## NbAs(101) deposited on Te(101̄0)
ML-r2SCAN+rVV10 with HSE06 band edges results
remark: this method failed a lab check
n-type barrier height: 0.34 eV

## P63/mmc Co(0001) on F-43m BP(111)B
ML-r2SCAN+rVV10 with HSE06 band edges results
remark: this method failed a lab check
n-type barrier height: 1.13 eV

## Ti₂AlN(0001) deposited on Zn₂SnO₄(101) [spinel (111)]
ML-r2SCAN+rVV10 with HSE06 band edges results
remark: this method failed a lab check
n-type barrier height: -0.42 eV

## Al(111) deposited on TiPtGe(110)
ML-r2SCAN+rVV10 with HSE06 band edges results
remark: this method failed a lab check
n-type barrier height: 0.84 eV

## Nb(100) deposited on rhombohedral Ga₂O₃(011̄2)
ML-r2SCAN+rVV10 with HSE06 band edges results
remark: this method failed a lab check
n-type barrier height: 0.64 eV

## Ti₉Se₂(010) deposited on Sr₃P₂O₈(011̄2)
ML-r2SCAN+rVV10 with HSE06 band edges results
remark: this method failed a lab check
n-type barrier height: 2.56 eV

## I41md NbAs(001) on C2/m As2Te3(001)
ML-r2SCAN+rVV10 with HSE06 band edges results
remark: this method failed a lab check
n-type barrier height: 0.17 eV

## NiSb(101̄0) deposited on Lu₂WO₆(100), lattice match 2
ML-r2SCAN+rVV10 with HSE06 band edges results
remark: this method failed a lab check
n-type barrier height: 1.05 eV

## RuAl(110) deposited on monoclinic Al₂O₃(100)
ML-r2SCAN+rVV10 with HSE06 band edges results
remark: this method failed a lab check
n-type barrier height: 2.55 eV

## MoC(101̄0) deposited on LaGaO₃(110)
ML-r2SCAN+rVV10 with HSE06 band edges results
remark: this method failed a lab check
n-type barrier height: 2.24 eV

## hexagonal NbN(101̄0) deposited on SrAgP(101̄0)
ML-r2SCAN+rVV10 with HSE06 band edges results
remark: this method failed a lab check
n-type barrier height: 1.07 eV

## AuSn(101̄1) deposited on SrCO₃(101)
ML-r2SCAN+rVV10 with HSE06 band edges results
remark: this method failed a lab check
n-type barrier height: 3.14 eV

## Ti₂AlN(0001) deposited on AlP(111)A
ML-r2SCAN+rVV10 with HSE06 band edges results
remark: this method failed a lab check
n-type barrier height: 0.53 eV

## NbIr₃(110) deposited on La₂O₂Te(103), lattice match 4
ML-r2SCAN+rVV10 with HSE06 band edges results
remark: this method failed a lab check
n-type barrier height: 1.36 eV

## Pm-3m Ba3SnO(100) on Pmn21 AgCd2GaS4(100)
ML-r2SCAN+rVV10 with HSE06 band edges results
remark: this method failed a lab check
n-type barrier height: 0.15 eV

## NbAs(001) deposited on Bi₂Te₃(0001)
ML-r2SCAN+rVV10 with HSE06 band edges results
remark: this method failed a lab check
n-type barrier height: -0.60 eV

## NdGa₂(101̄2) deposited on CdP₂(100)
ML-r2SCAN+rVV10 with HSE06 band edges results
remark: this method failed a lab check; 4f levels left out
n-type barrier height: 0.87 eV

## Fm-3m VN(100) on F-43m ZnS(110)
ML-r2SCAN+rVV10 with HSE06 band edges results
remark: this method failed a lab check
n-type barrier height: 1.21 eV

## hexagonal NbN(101̄1) deposited on Ba₂ZnO₃(001), lattice match 3
ML-r2SCAN+rVV10 with HSE06 band edges results
remark: this method failed a lab check
n-type barrier height: 0.69 eV

## Im-3m Ta(110) on Amm2 La4O4Se3(110)
ML-r2SCAN+rVV10 with HSE06 band edges results
remark: this method failed a lab check
n-type barrier height: 0.32 eV

## Li(111) deposited on PbClF(001)
ML-r2SCAN+rVV10 with HSE06 band edges results
remark: this method failed a lab check
n-type barrier height: 0.19 eV

## Fm-3m YH2(111) on Fm-3m KCl(100), fit 2
ML-r2SCAN+rVV10 with HSE06 band edges results
remark: this method failed a lab check
n-type barrier height: 1.08 eV

## Ta(110) deposited on Cu₂HgGeS₄(110)
ML-r2SCAN+rVV10 with HSE06 band edges results
remark: this method failed a lab check
n-type barrier height: 0.27 eV

## Cu(100) deposited on NdS₂(100)
ML-r2SCAN+rVV10 with HSE06 band edges results
remark: this method failed a lab check; 4f levels left out
n-type barrier height: -0.37 eV